Neural-network predictions.

[ML-r²SCAN] Cs4Ca6La3H25 in P-1: c-axis hole mass mh,c = 4.2 m_e
[ML-r²SCAN] MoBr2Cl2 in P2/c: c-axis hole mass mh,c = 3.4 m_e
[ML-r²SCAN] TaOF3 in P212121, #19: c-axis hole mass mh,c = 5.0 m_e
[ML-r²SCAN] RbHfON in Pca21, #29: c-axis hole mass mh,c = 2.92 m_e